# Estimates from a network trained on simulations for known or invented materials

According to ML-r2SCAN+U shifted to the HSE06 gap, MgNiSO [P3] has a n⊥c (λ = 589 nm) of 2.45.
At the ML-r2SCAN shifted to the HSE06 gap + SOC level, Cu1 Na1 O1 [I4/mmm] shows a n⊥c (λ = 589 nm) of 2.25.
At the ML-r2SCAN shifted to the HSE06 gap level, Na8 O6 Ti1 [R-3] shows a n⊥c (λ = 589 nm) of 1.76.
At the ML-r2SCAN+rVV10 shifted to the HSE06 gap level, Hg1 Mn3 Te4 [P-4m2] shows a n⊥c (λ = 589 nm) of 3.20.
According to ML-r2SCAN shifted to the HSE06 gap, Cd1 O12 Rh2 S2 Zn1 [P-31m] has a n⊥c (λ = 589 nm) of 1.65.
At the ML-r2SCAN shifted to the HSE06 gap level, Sr2ZnSn2O7 [P-421m] shows a n⊥c (λ = 589 nm) of 1.85.
According to ML-r2SCAN+rVV10 shifted to the HSE06 gap, Br6 Ge1 Mn2 [P-31m] has a n⊥c (λ = 589 nm) of 2.23.
According to ML-r2SCAN+rVV10 shifted to the HSE06 gap, At1 F1 Sr1 [R-3m] has a n⊥c (λ = 589 nm) of 1.99.
According to ML-r2SCAN shifted to the HSE06 gap, Bi3 Hf1 Na3 S8 [R-3m] has a n⊥c (λ = 589 nm) of 3.25.
According to ML-r2SCAN shifted to the HSE06 gap, As2 In1 O8 Rb3 [P-3m1] has a n⊥c (λ = 589 nm) of 1.70.
At the ML-r2SCAN shifted to the HSE06 gap level, Cd2 Cl6 F4 La2 N2 Pa1 [P-31m] shows a n⊥c (λ = 589 nm) of 1.84.
At the ML-r2SCAN+rVV10 shifted to the HSE06 gap level, K2 Si1 Te4 Zn1 [I-42m] shows a n⊥c (λ = 589 nm) of 2.79.
At the ML-r2SCAN shifted to the HSE06 gap level, F6 Ir1 K1 Tl1 [P312] shows a n⊥c (λ = 589 nm) of 1.66.
According to ML-r2SCAN shifted to the HSE06 gap, Ag1 Li3 N4 O12 [P31] has a n⊥c (λ = 589 nm) of 1.76.
According to ML-r2SCAN shifted to the HSE06 gap, ammonium fluorosilicate [I4/m] has a n⊥c (λ = 589 nm) of 1.41.
According to ML-r2SCAN+rVV10 shifted to the HSE06 gap, Ce1 Mg1 S6 Sr3 [R-3c] has a n⊥c (λ = 589 nm) of 2.55.